{"compound": "Ba3PbTe2S3", "space_group": "P63/m, hexagonal", "system": "(10-10) facet", "method": "ML-r2SCAN+rVV10", "γ_surf [J m-2]": 0.5}
{"compound": "Ca2Mg9Ga25Cu9", "space_group": "Pnma", "system": "(100) surface", "method": "ML-r2SCAN+rVV10", "γ_surf [J m-2]": 1.0}